| Crystal | Space group | System | Method | Result |
|---|---|---|---|---|
| Zr12TaIn3 | P4/mmm | - | ML-DFT-r2SCAN | absorption of a small sphere in water (400 to 700 nm) 14.9 μm²/μm³ |
| hexagonal LaSrGa₆ | P6̄m2, no. 187 | - | ML-DFT-r2SCAN | interband ε2 (3 eV) 14.5 |
| LiBaGe2 | Pnma | - | ML-DFT-r2SCAN | resistivity times mean free path 37.8 ×10⁻¹⁶ Ω m² |
| monoclinic Ni₃Cr(AsO₄)₄ | Pm, no. 6 | - | ML-r2SCAN+U | spin polarisation at Fermi level 100 % |
| monoclinic Ce₂In₃AuN₄ | P2₁/c, no. 14 | neutral N vacancy, N-rich | ML-DFT-r2SCAN | unrelaxed formation energy 1.36 eV |
| K3RbCu2SiP4 | P-1 | - | ML-r2SCAN+rVV10 | hole density of states mass 4.3 m_e |
| cubic AuSn₄ | P4̄3m, no. 215 | - | ML-DFT-r2SCAN | reflectance (450 nm) 75.2 % |
| triclinic BaCo₄InO₇ | P1, no. 1 | - | ML-r2SCAN+U | Curie Weiss temperature -224 K |